Estimated by a model fitted to DFT

film of cubic ScAuSn(110) on monoclinic LaTaO<sub>4</sub>(100)
functional: surrogate r2SCAN+rVV10
work of separation: 1.02 J/m²

film of rhombohedral TlErS<sub>2</sub>(0001) on cubic CuCl(111)A
functional: surrogate r2SCAN+rVV10
work of separation: 0.33 J/m²

P63/mmc TiSe(10-10) on Fd-3m LuIr2(100)
functional: surrogate r2SCAN+rVV10
work of separation: 2.78 J/m²

film of tetragonal W<sub>5</sub>Si<sub>3</sub>(110) on trigonal ZrSe<sub>2</sub>(0001)
functional: surrogate r2SCAN+rVV10
remark: this method failed a lab check: work of separation
work of separation: 1.08 J/m²

film of hexagonal C(0001) on cubic ScS(100)
functional: surrogate r2SCAN+rVV10
work of separation: 0.38 J/m²

film of orthorhombic Cu<sub>3</sub>Al(021) on orthorhombic Cu<sub>3</sub>Ge(001)
functional: surrogate r2SCAN+rVV10
work of separation: 3.11 J/m²

film of orthorhombic Ba<sub>3</sub>P<sub>4</sub>(010) on orthorhombic AlInN<sub>2</sub>(100) [wurtzite (11-20)]
functional: surrogate r2SCAN+rVV10
work of separation: 0.99 J/m²

film of cubic Pd<sub>13</sub>Te<sub>3</sub>(100) on orthorhombic NbB(010)
functional: surrogate r2SCAN+rVV10
work of separation: 5.15 J/m²

film of monoclinic Cu<sub>6</sub>Sn<sub>5</sub>(110) on hexagonal ZrNi<sub>3</sub>(10-10)
functional: surrogate r2SCAN+rVV10
work of separation: 3.27 J/m²

film of orthorhombic BaSiN<sub>2</sub>(010) on orthorhombic SrIn<sub>2</sub>O<sub>4</sub>(001)
functional: surrogate r2SCAN+rVV10
work of separation: 0.78 J/m²

film of Co(0001) on B-terminated aluminium diboride-structured AlB<sub>2</sub>(0001)
functional: surrogate r2SCAN+rVV10
remark: this method has passed no lab check, and failed one on pairs that react
work of separation: 4.15 J/m²

film of orthorhombic SrNbO<sub>3</sub>(010) on orthorhombic Ca<sub>3</sub>Ti<sub>2</sub>O<sub>7</sub>(100)
functional: surrogate r2SCAN+rVV10
remark: this method failed a lab check: work of separation
work of separation: 3.08 J/m²

film of tetragonal Gd<sub>2</sub>BiO<sub>2</sub>(103) on rhombohedral RbLaO<sub>2</sub>(10-14)
functional: surrogate r2SCAN+rVV10
remark: this method failed a lab check: work of separation
work of separation: 0.93 J/m²

film of cubic HoRh(100) on cubic NbO(100)
functional: surrogate r2SCAN+rVV10
work of separation: 4.17 J/m²

Fm-3m Ir(110) on Cc Cu2GeSe3(010)
functional: surrogate r2SCAN+rVV10
remark: this method failed a lab check: work of separation
work of separation: 3.21 J/m²

film of tetragonal TaP(101) on hexagonal MoSe<sub>2</sub>(0001)
functional: surrogate r2SCAN+rVV10
remark: this method failed a lab check: work of separation
work of separation: 0.47 J/m²

Im-3m Mo(110) on Imma BaAg2(112)
functional: surrogate r2SCAN+rVV10
work of separation: 2.26 J/m²

film of rhombohedral Tl<sub>2</sub>O(0001) on hexagonal GaN(10-10)
functional: surrogate r2SCAN+rVV10
work of separation: 0.7 J/m²

film of orthorhombic RuB<sub>2</sub>(001) on trigonal SiO<sub>2</sub>(10-10)
functional: surrogate r2SCAN+rVV10
remark: this method failed a lab check: work of separation
work of separation: 2.28 J/m²

film of trigonal ZrTe<sub>2</sub>(0001) on orthorhombic LaRh(001)
functional: surrogate r2SCAN+rVV10
work of separation: 1.31 J/m²

film of cubic PtIn<sub>2</sub>(110) on hexagonal Ti<sub>3</sub>AlC<sub>2</sub>(0001)
functional: surrogate r2SCAN+rVV10
work of separation: 3.17 J/m²

I4/mcm CuAl2(110) on Pm-3m HfIr3(111)
functional: surrogate r2SCAN+rVV10
work of separation: 4.75 J/m²

Fm-3m Ag(111) on P63/mmc Ta2AlC(0001)
functional: surrogate r2SCAN+rVV10
work of separation: 3.37 J/m²

F-43m ScNiSb(110) on F-43m GaP(110)
functional: surrogate r2SCAN+rVV10
work of separation: 1.5 J/m²